Estimates, from a fitted model

ML-estimated melting point [kelvin]:
Ca₆Mg₉Ti₃CrN₁₅: 1800
ZrCa3PCl7: 1000
Sr(GaSi)₂: 1200
C₁₄H₁₆CaF₁₂N₂O₂: 390
BiCo: 1200
Na9BiTe6: 1000
Co4C3: 1400
GaAs2: 1100
Nd₀.₄Y₀.₆: 1400
cubic LuNi (Pm3̄m, No. 221): 1500
phosphorus monoxide: 590
Ca₃PBr₃: 1500
Cs2NaSb: 800
RbCaI₃: 850
Hg₁₉S₅: 530
hexagonal NbAl₂ (P6₃/mmc, No. 194): 2000
Eu₁₂Au₂Cl₂₀O₅: 1200
Li₁₉Zr₂BO₁₅: 1400
CeCu₃Si: 1400
EuTb₂O₄: 2300
Cs₈Nd₂ReCl₁₈: 900
Ag₂ZnCl₄: 540
PrSn: 1800
Ca₂TiRe₂O₁₁: 1300